Values estimated by a neural network for known or invented materials (not first-principles results):

ML-RPBE run on LiBa2Al in R3m, (0001) facet finished: E_ads(N) from RPBE = -1.00 eV